Crystal  Functional  Remark  Result
Pna21 BiInO3(010)/F-43m SiC(110) interface  ML-r2SCAN+rVV10 with HSE06 band edges  -  valence band offset of BiInO3 with respect to SiC -1.0 eV
P-31m PbSb2O6(11-20)/R-3c CaCO3(21-34) interface  ML-r2SCAN+rVV10 with HSE06 band edges  -  valence band offset of PbSb2O6 with respect to CaCO3 0.6 eV
R-3m RbSmSe2(0001)/Pnma NaZnF3(010) interface  ML-r2SCAN+rVV10 with HSE06 band edges  4f levels left out  valence band offset of RbSmSe2 with respect to NaZnF3 5.2 eV
Fm-3m K2S(111)/P63/mmc MoS2(0001) interface  ML-r2SCAN+rVV10 with HSE06 band edges  -  valence band offset of K2S with respect to MoS2 0.6 eV
Pm-3m BaZrO3(100)/I-42m Cu2HgGeS4(001) interface, lattice match 2  ML-r2SCAN+rVV10 with HSE06 band edges  -  valence band offset of BaZrO3 with respect to Cu2HgGeS4 -1.2 eV
P-31m CaSb2O6(10-12) on Pnma Sr2Ge(100)  ML-r2SCAN+rVV10 with HSE06 band edges  -  valence band offset of CaSb2O6 with respect to Sr2Ge -4.3 eV
P6222 CrSi2(10-10)/C2/c Bi2Se3O10(100) interface  ML-r2SCAN+rVV10 with HSE06 band edges  -  valence band offset of CrSi2 with respect to Bi2Se3O10 3.1 eV
I-42d AgGaSe2(101)/Pnma Ca2SiO4(100) interface  ML-r2SCAN+rVV10 with HSE06 band edges  -  valence band offset of AgGaSe2 with respect to Ca2SiO4 1.8 eV